Estimates for ideal, clean interfaces

1. C(0001) [P63/mmc]/LiNbO2(0001) [P63/mmc] interface: ML-r²SCAN+rVV10 (remark: this method failed a lab check: work of separation) W_sep 0.61 J m-2
2. TaNi2(001) [I4/mmm]/TaB2(10-12) [P6/mmm] interface: ML-r²SCAN+rVV10 W_sep 5.11 J m-2
3. LaMg(110) [Pm-3m]/Ba2MgWO6(111) [Fm-3m] interface: ML-r²SCAN+rVV10 (remark: this method failed a lab check: work of separation) W_sep 1.68 J m-2
4. TmIn3(110) [Pm-3m]/ScB12(110) [Fm-3m] interface: ML-r²SCAN+rVV10 W_sep 2.61 J m-2
5. ZrN(100) [Fm-3m]/Zr3GeO8(001) [I-42m] interface: ML-r²SCAN+rVV10 (remark: this method failed a lab check: work of separation) W_sep 2.26 J m-2
6. W2C(111) [Pbcn]/PtIn2(110) [Fm-3m] interface: ML-r²SCAN+rVV10 W_sep 2.89 J m-2
7. Pd(111) [Fm-3m]/V3Si(110) [Pm-3n] interface: ML-r²SCAN+rVV10 W_sep 5.12 J m-2
8. Pd2B(101) [Pnnm]/FeNi3(111) [Pm-3m] interface: ML-r²SCAN+rVV10 W_sep 3.69 J m-2